Estimated by a model fitted to DFT

{"compound": "cubic TaC (100) on cubic BaF2 (111)", "method": "estimated r2SCAN+rVV10", "remark": "this method failed a lab check: work of separation", "work of separation [J/m²]": 0.8}
{"compound": "Fddd TiSi2(111) on I4/mmm ZrH2(101)", "method": "estimated r2SCAN+rVV10", "work of separation [J/m²]": 2}
{"compound": "Pm-3m CoAl(110) on Pm-3m LaCd(111)", "method": "estimated r2SCAN+rVV10", "work of separation [J/m²]": 2.4}
{"compound": "trigonal TiSe2 (0001) on cubic NaBr (100)", "method": "estimated r2SCAN+rVV10", "remark": "this method failed a lab check: work of separation", "work of separation [J/m²]": 0.2}